Surrogate-model predictions for known or invented materials:

With ML-r2SCAN with HSE06 band edges, we obtain for a Si substitutional on Te in SrCsTeF (No. 129) (remark: further charges may be stable) an acceptor ionization energy (0/1-) of 2.1 eV.
With an ML model of the study of a defect (r2SCAN, against HSE06's band edges), we obtain for the H interstitial in Sr3YB3O9 (No. 146) (remark: further charges may be stable) a ΔEf of the defect at midgap under optimal growth conditions for its formation of 1.4 eV.